# Surrogate-model predictions for materials that may not exist (not first-principles results)

[ML-r2SCAN] (100) NpHfN₂ surface (P4/mmm): vacuum work function = 2.58 eV
[ML-HSE06] BaIn₂O₄ (P2₁/m), La_{Ba} (remark: further charges may be stable): E(0/+) - E_VBM = 3.78 eV
[ML-r2SCAN] (131) ordered Hf₁.₅Zr₀.₅N surface (Amm2): vacuum work function = 3.54 eV
[ML-r2SCAN] C₁₆H₉NO₂S (P-1), calculated at 300 K: lattice thermal conductivity without isotope scattering = 1.74 W/mK
[ML-r2SCAN] Fe₄PtSi₅ (P3m1): elastic shear modulus = 91 GPa
[ML-r2SCAN] Mo₃Ga (Pm-3n), Vac_{Ga}⁰, Ga-rich conditions: ΔEf = 3.66 eV
[ML-r²SCAN+rVV10 with HSE06 band edges] barium(110)/TiO2-terminated barium titanate (001) (cubic perovskite type): Ec − EF at the interface = -0.24 eV
[ML-RPBE] (110) kotoite-type Cd₃(BO₃)₂ surface: DFT (RPBE) adsorption energy for Cl* = 0.65 eV
[ML-r2SCAN] amorphous As63Ta37 oxynitride with 26% N (remark: a learned potential made the glass): energy of formation (E_form) = -1.85 eV atom⁻¹
[ML-r2SCAN] Co₁₂Ni (R-3): room-temperature resistivity = 3.83 uOhm cm
[ML-r2SCAN] amorphous SiO2/HfO2 with an oxide layer of 50% Pa and 50% Li (remark: a learned potential made the glass; this method failed a lab check; the HfO2 is largely crystalline): threshold-voltage change (ΔVTH) = -0.599 V
[ML-r²SCAN+rVV10] melt-quenched amorphous BaHfSiAlOx (Ba:Hf:Si:Al = 43:38:14:5) (remark: a learned potential made the glass): Young's modulus = 65 GPa